Estimated by a model fitted to DFT

compound	method	remark	work of separation W_sep [J/m^2]
Nb2AlC(10-10) (P63/mmc) grown on NbTe4(110) (P4/mcc)	ML-estimated r²SCAN+rVV10	-	1.19
TaN(10-10) (P-6m2) grown on Si(100) (Fd-3m)	ML-estimated r²SCAN+rVV10	this method failed a lab check: work of separation	1.73
Nb(110) (Im-3m) grown on BaTiO3(210) (P4mm)	ML-estimated r²SCAN+rVV10	this method failed a lab check: work of separation	2.29
MgH2(110) (P42/mnm) grown on SiSe2(010) (Ibam)	ML-estimated r²SCAN+rVV10	-	0.18
C2/c Y2GeO5(20-1) on P-1 Te3SeO8(001)	ML-estimated r²SCAN+rVV10	-	0.72
FeAl3Si2(100) (Pbcn) grown on In2Ge2O7(110) (C2/m)	ML-estimated r²SCAN+rVV10	this method failed a lab check: work of separation	1.87
Ag(111) (Fm-3m) grown on LaBi(100) (Fm-3m)	ML-estimated r²SCAN+rVV10	-	1.26
I4/m Ta4N5(001) on I4/mmm Sr4As2O(001)	ML-estimated r²SCAN+rVV10	this method failed a lab check: work of separation	1.55
Ta2GaC(0001) (P63/mmc) grown on NiTe2(0001) (P-3m1)	ML-estimated r²SCAN+rVV10	-	2.61
Ir(111) on top of Li2O(110)	ML-estimated r²SCAN+rVV10	this method failed a lab check: a work of adhesion's change between two substrates	1.46
P213 RuGe(100) on I41/a HfGeO4(001)	ML-estimated r²SCAN+rVV10	-	1.23
Al(001) on TiSi2(111) (C49 structure)	ML-estimated r²SCAN+rVV10	this method has passed no lab check, and failed one on pairs that react	1.9
Cr2AlC(0001) (P63/mmc) grown on MoN(11-20) (P63mc)	ML-estimated r²SCAN+rVV10	-	4.68
Mo3Ga(110) (Pm-3n) grown on Bi2Ir2O7(100) (Fd-3m)	ML-estimated r²SCAN+rVV10	-	3.92
CsPbBr3(010) (Pnma) grown on Zn2PN3(100) (Cmc21)	ML-estimated r²SCAN+rVV10	-	0.75
YCrO3(110) (Pnma) grown on La2O3(0001) (P-3m1)	ML-estimated r²SCAN+rVV10	-	1.51
SrAs(10-10) (P-62m) grown on BaPdS2(110) (Cmcm)	ML-estimated r²SCAN+rVV10	-	0.82
Ni(001) on top of TaN-terminated ε-TaN-structured TaN(11−21)	ML-estimated r²SCAN+rVV10	this method has passed no lab check, and failed one on pairs that react	3.47
MoSi2(101) (I4/mmm) grown on Ru(0001) (P63/mmc)	ML-estimated r²SCAN+rVV10	-	4.57
Pm-3m PrCd(100) on Cmcm Sr3Sn2O7(100)	ML-estimated r²SCAN+rVV10	this method failed a lab check: work of separation	1.3
Im-3m Ta(110) on Cmcm DyCl3(001)	ML-estimated r²SCAN+rVV10	this method failed a lab check: work of separation	1.18
P6/mmm BaAg5(11-21) on Cmc21 Zn2PN3(100)	ML-estimated r²SCAN+rVV10	this method failed a lab check: work of separation	1.19
Cu(111) on Y2SiO5(001) (X2 oxyorthosilicate structure)	ML-estimated r²SCAN+rVV10	this method failed a lab check: a work of adhesion's change between two substrates	0.9
PtSn(10-11) (P63/mmc) grown on TaNi3(010) (Pmmn)	ML-estimated r²SCAN+rVV10	-	3.87